These calculated values have been blurred a little, so none is exact

α-quartz silica, sodium interstitial paired with aluminum on the silicon site by approximate hybrid DFT (HSE06) (remark: the host may rearrange around Al_Si–Na_i(-2); some electrons of Al_Si–Na_i(-2) may be the host's own; the host may rearrange around Na_i(-1)) -> binding energy (positive if they attract) (Al_Si(-1) + Na_i(-1) → Al_Si–Na_i(-2)) -0.31 eV
monoclinic zirconia (P2_1/c, monoclinic), titanium on the zirconium site paired with carbon on the oxygen site by approximate hybrid DFT (HSE06) -> binding energy (positive if they attract) (between neutral defects) 1.27 eV
HfO2 (hafnium oxide) (Pca2_1, orthorhombic), scandium on the hafnium site paired with nitrogen on the oxygen site by approximate hybrid DFT (HSE06) (remark: the host may rearrange around N_O–Sc_Hf(+4); N_O–Sc_Hf(+4) may not be converged; the host may rearrange around N_O(+5); N_O(+5) may not be converged) -> binding energy (positive if they attract) (N_O(+5) + Sc_Hf(-1) → N_O–Sc_Hf(+4)) 1.63 eV
diamond cubic silicon (Fd-3m, cubic), chlorine interstitial paired with a sulfur substitutional by approximate hybrid DFT (HSE06) -> binding energy (positive if they attract) (S_Si(0) + Cl_i(+1) → S_Si–Cl_i(+1)) 1.68 eV
wurtzite AlN (P63mc), B on Al's site next to B on Al's site by approximate hybrid DFT (HSE06) -> binding energy (positive if they attract) (Fermi level at mid-gap) -0.47 eV
hexagonal gallium nitride, germanium on the gallium site paired with aluminum on the gallium site by approximate hybrid DFT (HSE06) -> binding energy (positive if they attract) (between neutral defects) 0.14 eV
θ-alumina, nitrogen on the oxygen site paired with hafnium on the aluminum site by approximate hybrid DFT (HSE06) -> binding energy (positive if they attract) (Hf_Al(-1) + N_O(-1) → Hf_Al–N_O(-2)) 0.05 eV
ordered Hf0.5Zr0.5O2 (Pc, monoclinic), yttrium on the zirconium site paired with yttrium on the zirconium site, chemically ordered alloy by approximate hybrid DFT (HSE06) (remark: the host may rearrange around Y_Zr–Y_Zr(+1); the host may rearrange around Y_Zr(+1)) -> binding energy (positive if they attract) (Fermi level at the host's own trapped hole's level) 0.84 eV